Formula & Symmetry & Theory & Remark & Result \\
\hline
Au$_{2}$BiRb$_{4}$Sb & Amm2, No. 38 & ML-r2SCAN and r2SCAN+rVV10 & - & static ε$_{r}$ 11.0 \\
(2$\bar{1}$$\bar{1}$1)-oriented O$_{4}$SbTe$_{2}$Y$_{3}$ surface & P$\bar{3}$1m, No. 162 & ML-r2SCAN+rVV10 & - & IP 4.05 eV \\
osmium (10$\bar{1}$1) on top of disilicon dinitride oxide (100) & - & ML-r2SCAN+rVV10 with HSE06 band edges & this method failed a lab check & Schottky barrier height for electrons 4.23 eV \\
single-layer antimony telluride supported on zirconium silicon selenide & - & ML-r2SCAN+rVV10 & - & unrelaxed work of separation W$_{sep}$ 0.31 J m-2 \\